Surrogate-model predictions for real and hypothetical materials (not simulated directly).

compound; symmetry; case; functional; remark; result
cubic Pb4OSe3(100) surface; No. 221; -; ML-r2SCAN meta-GGA; -; surface energy 0.17 J/m²
Sr5Ta4O15; P-3c1; Sr migration by the interstitial mechanism, charge: 2, path: the easiest; ML-HSE06 on a learned potential's paths; -; migration barrier 0.36 eV
a-SiO2/a-HfO2 interface with B–Sn oxide interlayer (cation ratio 75:25); -; -; ML-r2SCAN meta-GGA; "a learned potential made the glass; this method failed a lab check; the HfO2 is largely crystalline"; threshold shift -0.125 V
rhombohedral VAgF6; No. 148; -; ML-r2SCAN meta-GGA; -; hole mass 4.6 m_e